Output of a DFT surrogate for known or invented materials (not first-principles results):

ML-DFT-r2SCAN run on Ga₃ZnCa (space group I4̄m2) finished: elastic anisotropy (universal index) = 0.119
ML-DFT-r2SCAN run on Zn₂Mg₇La₃ (space group R3̄m) finished: imaginary part of the dielectric function at 633 nm = 18.3
ML-DD-RSH-CAM run on MgHgBe2Se4 (space group I-42m), Sr on Hg's site (remark: further charges may be stable) finished: donor level (+/0) below Ec = 2.56 eV
ML-DFT-r2SCAN run on MgSc16In3Pt8Au4 (space group R-3m) finished: quasi-static Q_LSPR (−ε1/ε2) at 633 nm = 0.17
ML-DFT-r2SCAN run on La6MnGe2S14 (space group P3) finished: separation of the two highest valence bands in the VBM spin channel = 0.006 eV
ML-rev-vdW-DF2 run on NiSnF4 (space group P4/nmm) finished: predicted direct gap Eg^dir = 2.81 eV
ML-DFT-r2SCAN run on AlInLi₂ (space group R3̄m) finished: lowest plasmon energy ħω_pl = 12.2 eV
ML-DFT-r2SCAN run on Mo₄Al₂₀N₂₃ (space group P4/mmm), neutral N-site vacancy (VN) finished: total magnetic moment change ΔM upon vacancy formation = 0.006 μ_B